{"formula": "OsSBr2", "sg": "Immm", "xc": "ML-r2SCAN+rVV10 shifted to the HSE06 gap", "589 nm absorption coefficient due to k-conserving transitions [per μm]": 31.6}